Machine-learning estimates.

formula  space group  case  method  remark  result
LaVSe4  P-1  -  ML-r2SCAN+rVV10  -  electron effective mass 3 m_0
MgMnF4  Cm  -  ML-r2SCAN+U  -  E_f -3.4 eV per atom
Hg2Cd3SeS4  I-4m2  -  ML-r2SCAN+rVV10  -  direction-averaged phonon thermal conductivity of the isotopically pure crystal at 300 K from the Boltzmann transport equation with r2SCAN 0.8 W/(m·K)
Lu2Mg3Ni3O10  P21  -  ML-r2SCAN+U  -  rigidity modulus 87 GPa
MgCu4Au  Pmmm  -  ML-DFT-r2SCAN  -  free-carrier plasma frequency 7.4 eV
glassy 62.7SiO2–20.5Al2O3–13.3ZrO2–3.6TiO2 (mol%)  -  -  ML-r2SCAN+rVV10  a learned potential made the glass  mass density ρ_m 2.8 g/cm3
BaSr2RaSnSeS4  Cmc21  -  ML-r2SCAN+rVV10  -  E_f -2.0 eV per atom
Cu4PdB4(112)  Immm  -  ML-RPBE  -  sulfur adsorption energy calculated with the RPBE functional -1.3 eV
Mo2Cl2C3(201)  C2/m  -  ML-DFT-r2SCAN  -  surface energy σ 0.1 J/m²
glassy 72.8ZnO–24.6SnO2–2.6In2O3 (mol%)  -  -  ML-r2SCAN+rVV10  a learned potential made the glass  mass density ρ_m 6.0 g/cm3
Y2CuB4O10  Pcca  -  ML-DFT-r2SCAN  -  bulk modulus B 196 GPa
P63/mmc Ta2GaC(0001) on I4/mmm Ba2ZnN2(110), fit 3  -  -  ML-r2SCAN+rVV10  this method failed a lab check  ideal work of separation (W_sep) 2.6 J/m²
Co3Pd(10-10)  P63/mmc  -  ML-DFT-r2SCAN  -  work function Φ 4.7 eV
Pd(111) bonded to rhenium diboride-structured ReB2(10−10)  -  -  ML-r2SCAN+rVV10  this method failed a lab check  separation work 4.7 J/m²
Lu2NiO4  Cmce  Ni diffusion via vacancies, ion charge: 2, path: the easiest  ML-HSE06 on a learned potential's paths  -  migration energy ΔE_m 3.3 eV
La4Mg2Ti2In3Co3  P63/mmc  -  ML-DFT-r2SCAN  -  predicted bandgap energy 0.0 eV
magnesium bromide(211)  P4/n  -  ML-DFT-r2SCAN  -  IP 7.4 eV
SrMgBiI  P-3m1  -  ML-r2SCAN+rVV10  -  E_f -1.1 eV per atom
BaCaGa3  Cmcm  -  ML-DFT-r2SCAN  -  intrinsic resistivity at 300 K 77 μΩ·cm
a-Hf0.8Mg0.2O1.8 in contact with GaAs  -  -  ML-r2SCAN with hybrid band edges  a learned potential made the glass; this method failed a lab check  CBM of Hf0.8Mg0.2O1.8 relative to GaAs 2.2 eV
In0.4375Ga0.5625As0.625P0.375/CdS heterojunction (substrate: GaAs(001))  -  -  ML-HSE06 + SOC  this method failed a lab check  CBM of CdS relative to In0.4375Ga0.5625As0.625P0.375 -0.4 eV
Ag2Cd3In6  Cmcm  -  ML-DFT-r2SCAN  -  E_f 0.0 eV per atom
bilayer PtTeS  -  -  ML-r2SCAN+rVV10  this method failed a lab check  work of adhesion (W_ad) 0.36 J/m²
Sc2HgIn2Se5  Cm  Sc/Hg site exchange, charge: 0  ML-DFT-r2SCAN  -  site-exchange energy for two neighboring atoms 1.2 eV